These calculated values have been blurred a little, so none is exact.

The segregation energy (from the interior of In0.5Ga0.5As) that approximate DFT (r2SCAN) assigns to S replacing As or P at the interface of In0.5Ga0.5As grown on InP(001) (0.72·10¹⁴ at./cm²) is about -0.1 eV.
Note on a Cr3C(010) (Pnma)/IrSi(011) (Pnma) stack: work of separation with approximate r²SCAN+rVV10 is about 4.89 J/m².
The approximate hybrid DFT (HSE06) value of the partition energy (inside In0.5Ga0.5P less inside GaAs) for Be in place of Ga or In at the interface of In0.5Ga0.5P on GaAs(001) (1.56×10¹⁴ per cm²) is 0.2 eV.
For a bilayer with ZrNI on top of BiBrTe (remark: this method failed a lab check: barrier for holes), approximate r²SCAN+rVV10 with HSE06 band edges gives the hole barrier from the lower sheet into the upper as -0.4 eV.
Approximate HSE06+SOC puts the hole barrier from the first layer into the second for the AlxGa1−xN (x = 0.125)–InxGa1−xN (x = 0.0625) heterointerface on GaN(0001) (remark: this method failed a lab check: barrier for holes) at -0.38 eV.
